Estimates for ideal, clean interfaces

Compound  Functional  Remark  Interfacial work of separation [J/m^2]
Cmcm ZrGe2(010) on Pm-3m LaAlO3(100)  ML-estimated r²SCAN+rVV10  this method failed a lab check: work of separation  2.18
Cmcm YSi(001) on P63/mmc Tb(0001)  ML-estimated r²SCAN+rVV10  -  2.29
anti-Ruddlesden–Popper Ca$_4$Bi$_2$O(001) on top of orthorhombic Ba$_2$ZnAs$_2$(010)  ML-estimated r²SCAN+rVV10  -  0.88
Fd-3m YIr2(111) on Im-3m Nb(111)  ML-estimated r²SCAN+rVV10  -  4.5
fcc Au(111) on top of orthorhombic BaI$_2$(101)  ML-estimated r²SCAN+rVV10  this method failed a lab check: work of separation  0.57
CuAu(101) on HfSi(111) (FeB structure)  ML-estimated r²SCAN+rVV10  this method has passed no lab check, and failed one on pairs that react  2.6
cubic MgTe$_2$(100) on top of tetragonal ZrO$_2$(001)  ML-estimated r²SCAN+rVV10  -  0.68
cubic ZrRh$_3$(100) on top of rhombohedral AgScO$_2$(01$\bar{1}$2)  ML-estimated r²SCAN+rVV10  this method failed a lab check: work of separation  2.29
rutile RuO$_2$(110) on top of cubic MgPd(110)  ML-estimated r²SCAN+rVV10  -  2.48
tetragonal FeNi(100) on top of tetragonal Nb$_5$Si$_3$(100)  ML-estimated r²SCAN+rVV10  -  4.24
Cmcm Fe3Al2Si4(001) on Cmcm TiSi2(010)  ML-estimated r²SCAN+rVV10  -  3.74
R-3m HgIn(01-12) on P-3m1 ZrS2(0001)  ML-estimated r²SCAN+rVV10  this method failed a lab check: work of separation  0.5
Fm-3m BaTe(100) on R-3 ZnTiO3(10-14)  ML-estimated r²SCAN+rVV10  -  0.66
tetragonal BaNb$_7$O$_9$(001) on top of hexagonal CdS(10$\bar{1}$0)  ML-estimated r²SCAN+rVV10  this method failed a lab check: work of separation  0.84
Li(110) on LaPO$_4$(010) (monazite structure)  ML-estimated r²SCAN+rVV10  this method failed a lab check: a work of adhesion's change between two substrates  0.81
C2/m TaAs2(20-1) on P42/mnm MoO2(001)  ML-estimated r²SCAN+rVV10  -  1.68